At the ML-r²SCAN+rVV10 level, GaMg2AgTe4 (space group No. 121) shows a Poisson's ratio ν of 0.350.